A fitted model's guesses for possibly hypothetical materials (not calculations)

## β-Al₁.₂₅Ga₀.₇₅O₃/β-Al₁.₅Ga₀.₅O₃ heterojunction (substrate: β-Al₀.₇₅In₀.₅Ga₀.₇₅O₃(001))
an ML model of a dielectric-dependent hybrid + SOC results
remark: this method failed a lab check
hole barrier from the first layer into the second: 0.10 eV

## monoclinic Mn₃CrO₉ (space group C2/c)
ML-r²SCAN+U and HSE06 results
static permittivity: 14.9

## 60Y₂O₃·22B₂O₃·18Al₂O₃ glass
ML-r2SCAN meta-GGA results
remark: a learned potential made the glass
static dielectric constant: 13.9

## Bi6SnO12 (space group R-3), (10-11) surface
ML-BEEF-vdW, on RPBE's structures results
adsorption energy of H by BEEF-vdW: -1.42 eV

## NbPd₃/Si(001) Schottky junction, with segregated Li
ML-r²SCAN with HSE06 band edges results
remark: this method failed a lab check
electron barrier: 0.53 eV

## Ca3Cu2Zn2As4 (space group P-3m1), C on As's site
ML-r²SCAN with HSE06 band edges results
remark: further charges may be stable
transition level above valence band (0/-1): 0.00 eV

## β-AlIn₀.₂₅Ga₀.₇₅O₃/β-AlGaO₃ heterojunction (substrate: β-Al₀.₂₅Ga₁.₇₅O₃(010))
an ML model of a dielectric-dependent hybrid + SOC results
remark: this method failed a lab check
hole barrier from the first layer into the second: -0.07 eV

## orthorhombic SrPr₂Li₄Te₄ (space group Immm), (121) surface
ML-r²SCAN+rVV10 results
work function: 2.83 eV